## tetragonal Bi1 Cu1 Si1 [P4/nmm]
ML-DFT-r2SCAN results
predicted band gap: 0.00 eV

## Sr5HfTa3O12 [I-4]
ML-DFT-r2SCAN results
predicted band gap: 0.00 eV

## rhombohedral Hf2 Pd1 Zn16 [R3m]
ML-DFT-r2SCAN results
predicted band gap: 0.00 eV

## hexagonal In5 Ni1 Ti1 Tm1 [P63/mcm]
ML-DFT-r2SCAN results
remark: 4f levels left out
predicted band gap: 0.00 eV